Within ML-r2SCAN, the Ge–Ga antisite pair in BaGaGe [P213, no. 198] (charge: 0) is found to have an antisite pair formation energy (nearby sites) of 0.34 eV.